Task: estimate the ML-r2SCAN+rVV10 with HSE06 band edges result for trigonal Pr$_2$O$_2$Se(0001) contacted by cubic YP(100) (remark: this method failed a lab check; 4f levels left out).
Answer: n-SBH 1.39 eV

Q: What does ML-r2SCAN+rVV10 with HSE06 band edges give for P4/mmm TiAl(101) on P4mm BaTiO3(100) (remark: this method failed a lab check)?
A: The n-SBH is 0.12 eV.

Task: estimate the ML-r2SCAN+rVV10 with HSE06 band edges result for cubic Rh$_2$O$_3$(110) contacted by cubic Al(100) (remark: this method failed a lab check).
Answer: n-SBH 0.79 eV

Task: estimate the ML-r2SCAN+rVV10 with HSE06 band edges result for R-3c Ni3C(10-14) on Pnma Sb2Se3(100) (remark: this method failed a lab check).
Answer: n-SBH 0.63 eV

Q: What does ML-r2SCAN+rVV10 with HSE06 band edges give for P63/mmc La(0001) on Fd-3m MgAl2O4(110) (remark: this method failed a lab check)?
A: The n-SBH is 2.45 eV.

Task: estimate the ML-r2SCAN+rVV10 with HSE06 band edges result for Fm-3m Au(100) on Cmce BaSiN2(010), fit 2 (remark: this method failed a lab check).
Answer: n-SBH 3.75 eV

Q: What does ML-r2SCAN+rVV10 with HSE06 band edges give for tetragonal CdZnTe$_2$(100) [zincblende (110)] contacted by hexagonal Mg(0001) (remark: this method failed a lab check)?
A: The n-SBH is 0.52 eV.

Task: estimate the ML-r2SCAN+rVV10 with HSE06 band edges result for orthorhombic SrSnO$_3$(001) contacted by cubic TiN(100) (remark: this method failed a lab check).
Answer: n-SBH -0.11 eV